Compound  Theory  Remark  Work of separation W_sep [J/m²]
Pd(001) in contact with MoB2(10−14)  ML-r2SCAN+rVV10  this method failed a lab check  4.07
Bi(0001) in contact with N-terminated Ti3AlN(001)  ML-r2SCAN+rVV10  this method failed a lab check  0.93
Au(001) on BaSO4(100) (baryte structure)  ML-r2SCAN+rVV10  this method failed a lab check  0.44
Ir(111) in contact with Ni2Si(210)  ML-r2SCAN+rVV10  this method failed a lab check  4.50
Pd(111) in contact with NbN(001)  ML-r2SCAN+rVV10  this method failed a lab check  3.08
Au(001) in contact with TiO2-terminated BaTiO3(001)  ML-r2SCAN+rVV10  this method failed a lab check  0.96
Pt(001) in contact with NbB(111)  ML-r2SCAN+rVV10  this method failed a lab check  5.07
TiN(001) on LaScO3(010) (orthorhombic perovskite structure)  ML-r2SCAN+rVV10  this method failed a lab check  1.66
NiAl(110) on PbO(001) (litharge structure)  ML-r2SCAN+rVV10  this method failed a lab check  0.55
CuZn(110) in contact with V2C(110)  ML-r2SCAN+rVV10  this method failed a lab check  3.39
CoAl(110) in contact with Zr-terminated SrZrO3(010)  ML-r2SCAN+rVV10  this method failed a lab check  1.37
Ir(111) on TaB(111) (CrB structure)  ML-r2SCAN+rVV10  this method failed a lab check  5.37
Sr(111) in contact with ScPO4(100)  ML-r2SCAN+rVV10  this method failed a lab check  0.90
Ag(001) in contact with Mo-terminated Mo3Si(110)  ML-r2SCAN+rVV10  this method failed a lab check  2.76
Na(110) in contact with brookite-type TiO2(001)  ML-r2SCAN+rVV10  this method failed a lab check  1.25
In(101) in contact with NaTaO3(120)  ML-r2SCAN+rVV10  this method failed a lab check  0.38
Al3Sc(111) on InTaO4(010) (wolframite structure)  ML-r2SCAN+rVV10  this method failed a lab check  1.82
Fe(110) in contact with O-terminated PtCoO2(01−11)  ML-r2SCAN+rVV10  this method failed a lab check  3.31
K(110) in contact with ZnWO4(010)  ML-r2SCAN+rVV10  this method failed a lab check  0.76
Al3Sc(111) on InTaO4(−111) (wolframite structure)  ML-r2SCAN+rVV10  this method failed a lab check  1.68
W(110) in contact with VSi2(11−21)  ML-r2SCAN+rVV10  this method failed a lab check  4.76
Co(0001) in contact with PdSi(011)  ML-r2SCAN+rVV10  this method failed a lab check  3.30
Sn(100) in contact with ThO2(111)  ML-r2SCAN+rVV10  this method failed a lab check  0.55
Pd(001) in contact with LaInO3(001)  ML-r2SCAN+rVV10  this method failed a lab check  1.73